Learned estimates of DFT results for possibly hypothetical materials.

ML-DFT-r2SCAN gives the (010) surface of MgZnBeO3 in C2/c (from the bulk band edges) a valence band maximum below the vacuum level of 5.9 eV.